Task: estimate the ML-r²SCAN+rVV10 result for CrSb<sub>3</sub>Te<sub>6</sub> (space group R-3m).
Answer: Poisson's coefficient ν 0.26

Q: What does ML-DFT (r2SCAN) give for Sc<sub>6</sub>SnZn<sub>5</sub> (space group Immm)?
A: The R at λ = 550 nm is 51 %.